{"formula": "Al(110)–single-layer BiOCl interface", "xc": "ML-r2SCAN+rVV10", "unrelaxed work of separation [J/m²]": 0.34}
{"formula": "Sr4RhGa3 intermetallic", "sg": "Pmm2", "case": "(120) facet", "xc": "ML-r2SCAN", "surface energy [J/m2]": 0.61}
{"formula": "thulium titanium carbide TmTi2C2", "sg": "Immm", "case": "(103) facet", "xc": "ML-r2SCAN+rVV10", "work function [eV]": 3.53}
{"formula": "melt-quenched amorphous BSiPOx (B:Si:P = 51:30:19)", "xc": "ML-r2SCAN+rVV10", "remark": "a learned potential made the glass", "formation energy [eV/atom]": -2.59}
{"formula": "CdSnO2(OH)2", "sg": "P21/c", "xc": "ML-r2SCAN+rVV10", "shear modulus [GPa]": 48.0}
{"formula": "NbSbS5", "sg": "Cc", "case": "neutral V(S), S-rich", "xc": "ML-PBEsol", "defect formation energy [eV]": 0.47}
{"formula": "amorphous Si63Ta37 oxide", "xc": "ML-HSE06", "remark": "a learned potential made the glass", "predicted gap with tail states [eV]": 5.23}
{"formula": "crystalline CuIr electrode on a-Al2O3, with 7 O/nm² at the interface", "xc": "ML-r2SCAN", "remark": "a learned potential made the glass; this method failed a lab check", "effective work function [eV]": 6.36}
{"formula": "amorphous P87Al13 oxynitride with 43% N", "xc": "ML-r2SCAN with HSE06's shift", "remark": "a learned potential made the glass; this method failed a lab check", "predicted Tauc gap [eV]": 5.52}
{"formula": "cesium lanthanum antimonide Cs2La5Sb6", "sg": "R-3m", "xc": "ML-HSE06", "predicted band gap [eV]": 0.00}
{"formula": "LaY0.75Al0.25O3/YScO3 grown on SrSn0.75Ti0.25O3(001)", "xc": "an ML model of a dielectric-dependent hybrid with spin–orbit coupling", "remark": "this method failed a lab check", "hole barrier from the first layer into the second [eV]": -0.05}
{"formula": "melt-quenched amorphous PZnOx (P:Zn = 67:33)", "xc": "ML-r2SCAN+rVV10", "remark": "a learned potential made the glass", "formation energy [eV/atom]": -2.25}